Surrogate-model predictions for materials that may not exist (not calculations).

Formula, Space group, Case, Method, Remark, Result
P63/mmc Ta4AlC3(0001) on Cmm2 V2MoO8(010), -, -, ML-r2SCAN+rVV10, this method failed a lab check, W_sep 4.0 J m-2
Sr2ScNbO6, Fm-3m, -, ML-r2SCAN, -, formation energy -3.4 eV/atom
Lu-Co-Ru compound Lu2CoRu3, "R-3m, no. 166", "neutral missing Ru atom (V_{Ru}), ruthenium-rich environment", ML-r2SCAN, -, ΔEf 2.0 eV
a-Si0.8Y0.2O1.9/ML MoTe2 heterojunction, -, -, ML-r2SCAN with hybrid band edges, a learned potential made the glass; this method failed a lab check, "conduction band offset (CBO, Si0.8Y0.2O1.9 minus MoTe2) 2.2 eV"